Calculated results with some random noise added

1. germanium, Pt in interstitial configuration, q = 0: approximate r2SCAN long-range migration barrier (in all three dimensions) 0.46 eV
2. Ni, Co_Ni + V_Ni complex, fcc: approximate r2SCAN energy barrier for diffusion (excluding formation) (in all three dimensions) 1.25 eV